ML estimates:

| Crystal | Method | Remark | low-frequency dielectric constant |
|---|---|---|---|
| Si0.57Y0.37Al0.06OxNy glass (N/(N+O) = 0.37) | ML-r2SCAN | a learned potential made the glass | 11.7 |
| amorphous Ge43Zn43Zr14 oxide | ML-r2SCAN | a learned potential made the glass | 12.1 |
| Ge0.45Zn0.35Sn0.2O1.65 glass | ML-r2SCAN | a learned potential made the glass | 11.0 |
| amorphous Sb39La25Te36 | ML-r2SCAN | a learned potential made the glass | 31.5 |
| amorphous Hf46Si31La23 oxide | ML-r2SCAN | a learned potential made the glass | 14.7 |
| amorphous Hf68Ge20In12 oxide | ML-r2SCAN | a learned potential made the glass | 16.2 |
| Al37B33H15N15 glass (mass density 2.011 g cm⁻³) | ML-r2SCAN | a learned potential made the glass | 10.6 |
| Ti0.46Hf0.38Al0.16O1.92 glass | ML-r2SCAN | a learned potential made the glass | 21.0 |
| Te0.71Si0.29O2 glass | ML-r2SCAN | a learned potential made the glass | 15.0 |
| Hf0.5Zr0.39Ta0.11O2.055 glass | ML-r2SCAN | a learned potential made the glass | 21.2 |
| amorphous Al13Ta87 | ML-r2SCAN | a learned potential made the glass | 18.7 |
| amorphous As37In12Se51 | ML-r2SCAN | a learned potential made the glass | 15.1 |
| amorphous Al81Ta14Cu5 oxide | ML-r2SCAN | a learned potential made the glass | 10.2 |
| Si0.49Na0.27Ge0.24O1.595 glass | ML-r2SCAN | a learned potential made the glass | 5.74 |
| Ga24Ge32Te44 glass | ML-r2SCAN | a learned potential made the glass | 19.9 |
| Zr0.51Sr0.29Ti0.16Al0.04O1.69 glass | ML-r2SCAN | a learned potential made the glass | 18.6 |